Estimated by a model fitted to DFT

ML-HSE06 gives N at an O site beside a Mg_Zr substitution in zircon-type ZrSiO4 a binding energy (positive if they attract) (Mg_Zr(-2) + N_O(+2) → Mg_Zr–N_O(0)) of 2.24 eV.

ML-estimated HSE06 predicts that a complex of a single Ge atom replacing Si and the Cr interstitial at nearest-neighbour separation in 3C-SiC has a binding energy (positive if they attract) (between neutral defects) of -0.07 eV.

ML-HSE06 predicts that interstitial Be next to interstitial H in θ-Al2O3 has a fixed-charge binding energy (q = +1) of 2.25 eV.

ML-predicted HSE06 gives the nearest-neighbour configuration of one Ag atom in place of a host Zn atom and the Ge_Zn substitutional defect in B4 ZnO a neutral-state association energy of 2.31 eV.

ML-estimated HSE06 gives a phosphorus atom occupying a carbon site paired with interstitial hydrogen in diamond (C) a binding energy of the pair in charge state +1 of -0.22 eV.

ML-predicted HSE06 predicts that the C_La-Na_i pair in rhombohedral LaAlO3 has a complex binding energy with E_F at the valence band's top of 0.26 eV.

ML-estimated HSE06 predicts that Ga at a site normally held by W paired with Ti occupying one W site at nearest-neighbour distance in 2H-WS2 (P63/mmc) has an equilibrium binding energy at the conduction band's bottom of -1.97 eV.

ML-HSE06 gives a complex of N in place of one O atom and a Na_Si substitution in orthorhombic Si2N2O a binding energy for all-neutral constituents of 2.15 eV.

surrogate HSE06 predicts that a single Ga atom replacing O next to As on the O sublattice in hexagonal La2O3 (P-3m1) has a reaction energy gain for As_O(-1) + Ga_O(-1) → As_O–Ga_O(-2) of 0.85 eV.

surrogate HSE06 gives a single Si atom replacing Y and a single Zn atom replacing Y side by side in bixbyite Y2O3 a complex binding energy, Si_Y(-1) + Zn_Y(-1) → Si_Y–Zn_Y(-2) of 0.46 eV.

ML-HSE06 predicts that the B vacancy beside Nb in place of one B atom in hexagonal BN has a reaction energy gain for Nb_B(0) + v_B(-2) → Nb_B–v_B(-2) of 3.32 eV.

ML-estimated HSE06 gives a nearest-neighbor pair of a vacant Se site and In in place of one Zn atom in zinc-blende ZnSe an association energy for In_Zn(+1) + v_Se(-2) → In_Zn–v_Se(-1) of 1.55 eV.